Calculated results with some random noise added

compound  symmetry  case  functional  migration barrier (within the (-1 0 2) plane) [eV]
monoclinic zirconium(IV) oxide  P21/c, #14  diffusion of interstitial Ca, q = +2  approximate r2SCAN meta-GGA  2.07